ML-DFT (r2SCAN) predicts that orthorhombic Ca$_{2}$NiZn$_{5}$ (space group Cmcm) has a reflectivity at 633 nm of 72.1 %.
ML-DFT (r2SCAN) predicts that tetragonal Sr$_{4}$Ge$_{2}$N (space group I4$_{1}$/amd) has a Debye temperature (Θ$_{D}$) of 286 K.
ML-DFT (r2SCAN) predicts that orthorhombic Ti$_{3}$Si (space group Pnma) has an interband contribution to ε$_{2}$ at 3 eV of 15.4.
ML-r2SCAN+U predicts that monoclinic Co$_{2}$OF$_{3}$ (space group C2/m) has an energy separation to the next conduction band of the same spin of 0.06 eV.
ML-r2SCAN+rVV10 predicts that In(101) on BaO(110) (rock salt structure) (remark: this method failed a lab check) has a work of adhesion (lesser of the work of separation and twice the metal surface energy) of 0.98 J m-2.
ML-DFT (r2SCAN) predicts that Li2Sn4Ge6O21 (space group P1) has a valence-band separation E$_{v1}$ − E$_{v2}$ of 0.027 eV.
ML-r2SCAN+rVV10 predicts that monoclinic Na$_{3}$CuV$_{4}$O$_{12}$ (space group C2) has a cohesive energy (E$_{coh}$) of 5.39 eV per atom.
ML-DFT (r2SCAN) gives monoclinic SnNb$_{2}$S$_{6}$ (space group Pc) an estimated smallest direct band-gap energy E$_{g}$,dir of 0.46 eV.
ML-DFT (r2SCAN) gives La4AlZnIrPt (space group Fm-3m) a vibrational Helmholtz energy A$_{vib}$ at 298 K of -67 meV atom⁻¹.
ML-HSE06 + spin-orbit coupling predicts that In0.0625Al0.6875Ga0.25Sb/In0.125Al0.75Ga0.125As0.75Sb0.25 on InP(001) has an estimated band gap of In$_{0.125}$Al$_{0.75}$Ga$_{0.125}$As$_{0.75}$Sb$_{0.25}$ of 1.61 eV.
ML-r2SCAN+rVV10 gives sulvanite-type Cu$_{3}$VSe$_{4}$(100) covered by orthorhombic PtSi(101) a shortest interatomic distance across the interface of 2.33 Å.
ML-DFT (r2SCAN) predicts that tetragonal TiCuGeAs (space group P4/nmm) has a reflectivity at 450 nm of 50.3 %.